Machine-learning estimates, not calculations

Formula	Case	Theory	Remark	Triple donor level (3+/2+) above Ev [eV]
gallium nitride (GaN)	As_Ga–W_Ga complex	ML-predicted hybrid DFT (HSE06)	shallow levels aren't counted	1.69